formula, space group, system, method, remark, result
Ag2O3, Fdd2, N on O's site, ML-r²SCAN with HSE06 band edges, further charges may be stable, ε(-1/0) − Ev 1.78 eV
PaCoSn, F-43m, temperature: 300, ML-r2SCAN meta-GGA, -, direction-averaged phonon thermal conductivity of the isotopically pure crystal at 300 K from the Boltzmann transport equation with r2SCAN 10.9 W/(m K)